In place of calculations or measurements, all entries below give a machine-learned model's estimate of what the named method would yield. Some random noise has been added.

Modelling a ruthenium–nickel defect pair (Ru(i)–Ni(Si)) in zinc-blende GeSi (F-43m, no. 216, chemically ordered alloy) with ML-estimated HSE06, one finds that the pair binding energy for neutral pair from neutral constituents (positive means attraction) is 1.5 eV.
For interstitial oxygen at the boundary between Si(111) and a film of PtGe (remark: an idealized interface), the segregation energy at the ML-estimated r²SCAN level of theory is about -0.8 eV.
What does ML-estimated HSE06 give for the interstitial detachment energy (cost of moving the added interstitial far from the cluster, all species neutral) of a cluster of one As substituted next to a vacancy in diamond-cubic Ge (Fd-3m) with an extra cobalt atom between lattice sites attached? about 3.26 eV.
The entry for Os(0001) in contact with B-terminated TiB2(0001) across an interface containing a sheet density of 1.1e15 carbon atoms per cm² (remark: this method has passed no lab check, and failed one on pairs that react) records the ML-estimated r2SCAN+rVV10 relaxed interfacial work of separation as 4.4 J/m^2.
With exchange and correlation described by ML-estimated HSE06, the binding energy (positive means attraction) for neutral pair from neutral constituents for the B-Co pair ($\mathrm{B_{i}}$–$\mathrm{Co_{Ge}}$) in zinc blende SiGe (ordered arrangement of the alloy atoms) is about 3.0 eV.
For the relaxed work of separation for an overlayer of Pt(111) on SnO2(110) with 3.1 hydrogen atoms per square nanometre at the buried interface (remark: this method failed a lab check: a work of adhesion's change between two substrates), the ML-estimated r2SCAN+rVV10 value is 1.32 J/m^2.
Q: What is the ML-estimated r²SCAN best-site segregation energy (interface minus semiconductor interior) for an extra nickel atom between lattice sites at the interface of Ge(110) with an overlayer of Ni3Ge (remark: an idealized interface)? A: -1.8 eV.
The value we adopt for the ML-estimated r²SCAN best-site segregation energy of an extra iron atom between lattice sites at the Si(001) face beneath a layer of NbC (remark: an idealized interface) is -2.84 eV.
When a film of Cr(110) on VSi-terminated V3Si(001) with manganese at a dose of 3.8e14 cm^-2 at the interface (remark: this method has passed no lab check, and failed one on pairs that react) is treated with ML-estimated r2SCAN+rVV10, the relaxed film-substrate work of separation is about 5.04 J/m^2.
With exchange and correlation described by ML-estimated r2SCAN+rVV10, the relaxed interfacial work of separation for In(101) bonded to LiF(001) with nitrogen at an areal density of 5.4 nm^-2 in between (remark: this method failed a lab check: a work of adhesion's change between two substrates) is 0.45 J/m^2.
